Estimates, from a fitted model

Columns: ML-estimated zero-frequency dielectric constant; ML-estimated enthalpy of formation ΔH_f [eV/atom]; ML-estimated Debye temperature [K]; ML-estimated melting point [K]; ML-estimated bulk modulus [GPa]
NbO₆TiYb (Pbcn) 26.8 -3.4 485 2149 162
Sm₄N₂O₃ 24.4 -2.9 343 2085 125
Rb₈ZrMo₆O₂₄ 8.6 -2.3 245 1114 28.4
Eu₂VInO₆ 22.0 -2.9 428 1953 171
B4P3S4F11 4.46 -2.0 194 351 8.2
Na₂EuTiP₃S₁₂ 10.4 -1.0 240 948 26.0
Sr₂Fe₇O₁₁ 23.2 -2.0 467 1667 151
PbTi₀.₂₃Sn₀.₇₇O₃ 162 -1.8 325 1395 106